Machine-learning estimates for real and hypothetical materials (not calculations):

At the ML-r²SCAN+rVV10 level, the (100) surface plane of AlAsSb (F222, orthorhombic) shows an IP of 5.01 eV.
At the ML-r²SCAN level, the (121) surface plane of weberite F7InMgNa2 shows an IP of 8.16 eV.